Machine-learning estimates, not calculations

Task: estimate the surrogate r²SCAN+rVV10 result for Pm-3n V3Si(111) on Pm-3m ScRh3(111).
Answer: work of separation 4.53 J/m²